Rh2PdSi [I4/mmm]
functional: ML-r²SCAN
σ_abs/V for a small spherical nanoparticle in water at λ = 400–700 nm: 15.0 μm²/μm³